Neural-network predictions

Compound  Symmetry  Theory  Electron effective mass [m_e]
triclinic C12H19BO3  No. 2  ML-r2SCAN+rVV10  7.2
monoclinic Te5H4PbN4O2  No. 14  ML-r2SCAN+rVV10  0.57
trigonal Sb2S2BrCl  No. 156  ML-r2SCAN+rVV10  0.40
monoclinic C8H20Br2N2  No. 9  ML-r2SCAN+rVV10  1.26